* CsNaTe (cesium sodium telluride) (space group P4/nmm), Ba atom occupying a Cs lattice site (BaCs): ML-DFT-HSE06 (remark: further charges may be stable) transition level above valence band (+1/0) 2.9 eV
* Ga2Mo3O12 (gallium molybdenum oxide) (space group Pbcn), interstitial O (O_i): ML-r2SCAN with HSE06 band edges (remark: further charges may be stable) transition level above valence band (+1/0) 1.4 eV
* LuNbO4 (lutetium niobium oxide) (space group I41/a), W atom occupying a Nb lattice site (WNb): ML-r2SCAN with HSE06 band edges (remark: further charges may be stable) transition level above valence band (+1/0) 4.0 eV
* AgZn2GaO4 (space group I-42m), Ni on Zn's site: ML-DFT-HSE06 (remark: further charges may be stable) transition level above valence band (+1/0) 0.3 eV
* CuMg4O5 (copper magnesium oxide) (space group P21), interstitial Mg (Mg_i): ML-r2SCAN with HSE06 band edges (remark: further charges may be stable) transition level above valence band (+1/0) 3.0 eV
* Sr5P8 (strontium phosphide) (space group C2/m), S atom occupying a P lattice site (SP): ML-DFT-HSE06 (remark: further charges may be stable) transition level above valence band (+1/0) 1.4 eV
* Ba2MgBi2 (space group Cmc21), O on Bi's site: ML-DFT-HSE06 (remark: further charges may be stable) transition level above valence band (+1/0) 0.7 eV
* PdO2 (palladium oxide) (space group P-3c1), Cr atom occupying a Pd lattice site (CrPd): ML-DFT-HSE06 (remark: further charges may be stable) transition level above valence band (+1/0) 0.3 eV
* Si2As2O7 (space group Fdd2), O vacancy: ML-DFT-HSE06 (remark: further charges may be stable) transition level above valence band (+1/0) 2.0 eV
* CuBSe2 (space group Pna21), Mg atom occupying a Cu lattice site (MgCu): ML-r2SCAN with HSE06 band edges (remark: further charges may be stable) transition level above valence band (+1/0) 2.2 eV
* Cu3VSb4 (copper vanadium antimonide) (space group P-43m), interstitial Cu (Cu_i): ML-DFT-HSE06 (remark: further charges may be stable) transition level above valence band (+1/0) 0.6 eV
* SrSnSe2 (strontium tin selenide) (space group P4/nmm), Fe atom occupying a Sn lattice site (FeSn): ML-r2SCAN with HSE06 band edges (remark: further charges may be stable) transition level above valence band (+1/0) 0.1 eV
* MgSe2O5 (space group Cmcm), F on Se's site: ML-DD-RSH-CAM (remark: further charges may be stable) transition level above valence band (+1/0) 2.1 eV
* ordered Hf0.75Zr0.25S2 (space group R-3m), Nb atom occupying a Hf lattice site (NbHf): ML-DFT-HSE06 (remark: further charges may be stable) transition level above valence band (+1/0) 1.0 eV
* β-NaGaO2, Cr atom occupying a Na lattice site (CrNa): ML-r2SCAN with HSE06 band edges (remark: further charges may be stable) transition level above valence band (+1/0) 4.0 eV
* ordered In0.25Al0.75Sb (space group P-43m), interstitial Al (Al_i): ML-DFT-HSE06 (remark: further charges may be stable) transition level above valence band (+1/0) 1.5 eV